None of the values below was calculated or measured; each is a machine-learned estimate of what the named method would yield. Some random noise has been added.

If you need the segregation energy (negative when the best interface site is more stable than a site inside the semiconductor) for the Fe_i defect at an interface site in the amorphous SrO/SiGe (001) stack (remark: an idealized interface; a learned potential made the glass), ML-predicted r2SCAN gives -0.1 eV.
If ML-predicted r²SCAN+rVV10 is used for the In (101)/wurtzite-type ZnO (112̄0) stack with 7.8e14 C atoms per square centimetre between the layers (remark: this method failed a lab check: a work of adhesion's change between two substrates), the resulting relaxed separation work is about 0.5 J m-2.
Turning to the amorphous Al₂Si₂O₇/Ge (001) heterointerface hosting a single Mn interstitial (remark: an idealized interface; a learned potential made the glass), the ML-predicted r2SCAN interfacial dopant segregation energy amounts to about -1.9 eV.
The entry for a vacancy whose nearest neighbours include three In and one C in diamond cubic Si (Fd-3m) (remark: all defects neutral) records the ML-predicted HSE06 total binding energy as 5.0 eV.
In the case of a vacant site bordered by one Mg in substitutional positions in α-germanium after capturing one N atom in an interstitial position (remark: all defects neutral), the incremental interstitial binding energy from ML-predicted HSE06 is 3.35 eV.
With ML-predicted r2SCAN, the interfacial segregation energy (energy at the preferred interface site, taking the semiconductor interior as zero) for an extra N atom between lattice sites placed at the BaSi-on-Ge (111) interface (remark: an idealized interface) is -3.0 eV.
